SrMn3Ga6S13 (Cc), (010) surface | ML-RPBE | DFT-RPBE adsorption energy E$_{ads}$ of H 0.05 eV
orthorhombic Ga$_{2}$Cr$_{3}$O$_{12}$ (Pbcn, no. 60), O interstitial | ML-r2SCAN with HSE06 band edges (remark: further charges may be stable) | (1−/0) level relative to the valence band maximum 2.95 eV